Surrogate-model predictions

1. In0.5Ga0.5As, with In and Ga in alternate (001) planes (the real alloy is mostly random), tin on the indium site beside substitutional beryllium on the indium sublattice: estimated HSE06 binding energy, neutral complex from neutral partners 0.86 eV
2. hexagonal La2O3, Ag on La's site next to interstitial C: ML-HSE06 defect-pair binding energy for Ag_La(-2) + C_i(+2) → Ag_La–C_i(0) 1.93 eV